Approximate values from a learned model for possibly hypothetical materials.

Q: What does ML-r2SCAN+rVV10 with HSE06 band edges give for the rhombohedral Bi₄Te₃(101̄1)/rhombohedral RbNdSe₂(101̄1) heterointerface (remark: 4f levels left out)?
A: The barrier height for holes going from Bi₄Te₃ to RbNdSe₂ is 1.27 eV.

Q: What does ML-r2SCAN+rVV10 give for a (112̄)-oriented surface of Pt₃Sr₂O₈ in C2/m?
A: The valence band maximum below the vacuum level is 4.76 eV.

Q: What does ML-hybrid DFT (HSE06) give for Mn₅SiN₂ in Immm?
A: The estimated VBM–CBM gap is 0.00 eV.

Q: What does ML-DFT (r2SCAN) give for As and Nb on each other's sites in niobium monoarsenide (NbAs) in I4₁md (charge: 0)?
A: The formation energy of a pair of neighbouring anti-site defects is 6.74 eV.

Task: estimate the ML model of the study of a defect (r2SCAN, against HSE06's band edges) result for the point defect Hᵢ in In₂Cu₂TeS₃ in C2 (remark: further charges may be stable).
Answer: defect formation energy (DFE) with EF at the center of the band gap, under defect-favoring growth conditions 1.36 eV

Q: What does ML-DFT (r2SCAN) give for the point defect V_Ge⁰ in Co₂BaGe₂ in I4/mmm (Ge-rich)?
A: The E_f is 2.70 eV.

Q: What does ML-r2SCAN+rVV10 give for silver selenogallate (AgGaSe₂) in I4̄2d?
A: The εs is 10.5.

Task: estimate the ML-DFT (r2SCAN) result for VNaN₂ in I4̄2d.
Answer: electron effective mass 0.88 m₀

Q: What does ML-hybrid DFT (HSE06) give for Rh₅Sr₈ in Pm3̄m?
A: The estimated VBM–CBM gap is 0.00 eV.

Q: What does ML-DFT (r2SCAN) give for Na6Ti2Mn4Te6O23 in C2/c (at 300 K)?
A: The lattice thermal conductivity κ_pure of isotopically pure material is 1.66 W/(m·K).

Task: estimate the ML-DFT (r2SCAN) result for glassy In₂O₃-Al₂O₃-WO₃-P₂O₅ (molar ratio 36.4:22.3:34.7:6.6) (remark: a learned potential made the glass).
Answer: low-frequency dielectric constant 11.7

Task: estimate the ML-DFT (r2SCAN) result for IrPt₃Mg₂ in P6₃/mmc.
Answer: bulk modulus K 183 GPa

Task: estimate the ML-DD-RSH-CAM with spin-orbit coupling result for Cs9In7Ag3Sb9As2 in R3.
Answer: estimated VBM–CBM gap 1.10 eV

Q: What does ML-r2SCAN with HSE06 band edges give for silicon(110) with a Pt₃In overlayer, with interfacial Pd (remark: this method failed a lab check)?
A: The n-type barrier height is 0.72 eV.

Q: What does ML-r2SCAN with hybrid band edges give for the Tb₀.₇Y₀.₃O₁.₅–single-layer tungsten diselenide interface (remark: a learned potential made the glass; this method failed a lab check; 4f levels left out)?
A: The CBO (Tb₀.₇Y₀.₃O₁.₅ relative to WSe₂) is 2.62 eV.

Task: estimate the ML-DFT (r2SCAN) result for Ta₂GeRu in R3m.
Answer: ωp 3.65 eV

Q: What does ML-r2SCAN+rVV10 with HSE06 band edges give for P42/nmc HfO2(100) on I-42d CuAlTe2(110)?
A: The barrier height for holes going from HfO₂ to CuAlTe₂ is -3.95 eV.

Q: What does ML-DFT (r2SCAN) give for KTeOF₃ in P4₂/n?
A: The bulk modulus K is 22.8 GPa.

Q: What does ML-r2SCAN+rVV10 give for glassy C₂₈Fe₂₈H₂₇N₁₇ (density 2.168 g/cm³) (remark: a learned potential made the glass)?
A: The E-modulus is 143 GPa.

Task: estimate the ML-r2SCAN with HSE06 band edges result for Mg on Se's site in Mg2TeSe in R-3m (in the growth that favours it most) (remark: further charges may be stable).
Answer: formation energy (EF = Eg/2) 1.06 eV

Q: What does ML-HSE06 on a learned potential's paths give for O vacancy diffusion in Ga₃BO₆ in R3̄ (ion charge: -2, path: the easiest)?
A: The migration barrier is 1.21 eV.

Task: estimate the ML-DFT (r2SCAN) result for a (310)-oriented surface of HfBa₂OS₃ in Pnnm.
Answer: valence band maximum below the vacuum level 4.74 eV

Q: What does ML-r2SCAN+rVV10 give for glassy C₈₆B₁₄ (density 2.369 g/cm³) (remark: a learned potential made the glass)?
A: The E-modulus is 316 GPa.

Q: What does an ML model of a dielectric-dependent hybrid + spin-orbit coupling give for sodium antimonate/strontium germanate grown on AgTaO₃(001) (remark: this method failed a lab check)?
A: The barrier height for electrons going from NaSbO₃ to SrGeO₃ is -0.23 eV.